Machine-learning estimates, not calculations

With surrogate HSE06, we obtain for Ca on Ti's site next to interstitial Na in anatase TiO2 (I41/amd) a complex binding energy for neutral defects (energy cost of separating the pair) of 2.48 eV.